Approximate values from a learned model for known or invented materials.

* Ba₂₃Y₉Ta₆SiB₃ (space group Pmmm, no. 47), (100) surface: ML-r2SCAN meta-GGA surface energy 0.38 J m-2
* K₃SrNb₄O₁₂ (space group Im-3, no. 204), (100) surface: ML-r2SCAN meta-GGA surface energy 1.02 J m-2